ML-r2SCAN+rVV10 predicts that Sr3Ga3Co3GeS13 (P-1) (at 300 K) has an isotopically pure lattice thermal conductivity of 1.5 W/(m K).